Estimates, from a fitted model

ML-estimated elastic stiffness c_13 [gigapascals]
CoB2 (cobalt boride), 189